Estimated by a model fitted to DFT

Formula  Theory  Remark  Work of separation W_sep [J/m^2]
tetragonal Sr4P2O(101) with a CrB-type NiB(010) overlayer  estimated r2SCAN+rVV10  this method failed a lab check: work of separation  1.35
tetragonal InGaP2(112) [zincblende (110)] with a tetragonal CuBSe2(101) overlayer  estimated r2SCAN+rVV10  -  1.04
wurtzite-stannite Cu2MgSiS4(010) with a cubic YMg(100) overlayer  estimated r2SCAN+rVV10  this method failed a lab check: work of separation  2.59
orthorhombic Sr3Sn2O7(100) with a rhombohedral RbTmO2(0001) overlayer  estimated r2SCAN+rVV10  -  0.39
Pmmn TaNi3(010) on Pnma PdGe(101)  estimated r2SCAN+rVV10  -  3.76
cubic CoSi(110) with a cubic TmAu(110) overlayer  estimated r2SCAN+rVV10  -  2.89
P63/mmc Nb2AlC(0001) on P63/mmc Na3Sb(0001)  estimated r2SCAN+rVV10  this method failed a lab check: work of separation  1.39
monoclinic Y2Si2O7(110) with a cubic HoTe(100) overlayer  estimated r2SCAN+rVV10  this method failed a lab check: work of separation  0.84
hexagonal Dy(0001) with a trigonal SiTe2(0001) overlayer  estimated r2SCAN+rVV10  -  2.4
P63/mmc Ta2GaC(0001) on P-3m1 Ag2BaS2(0001)  estimated r2SCAN+rVV10  this method failed a lab check: work of separation  2.11
NaCl-type TbN(100) with an orthorhombic inverse perovskite Sr3SiO(010) overlayer  estimated r2SCAN+rVV10  -  0.91
Ru(0001) on Y2Si2O7(110) (thortveitite structure)  estimated r2SCAN+rVV10  this method failed a lab check: a work of adhesion's change between two substrates  1.08
mullite-type Bi2Al4O9(001) with a cubic GaAs(100) overlayer  estimated r2SCAN+rVV10  -  1.05
tetragonal Ba2ZnN2(001) with a tetragonal Rb2HgO2(110) overlayer  estimated r2SCAN+rVV10  -  0.7
L12 TmIn3(100) with an orthorhombic TiSi(210) overlayer  estimated r2SCAN+rVV10  -  2.04
orthorhombic HfSi2(001) with a tetragonal Nb5Te4(110) overlayer  estimated r2SCAN+rVV10  -  1.75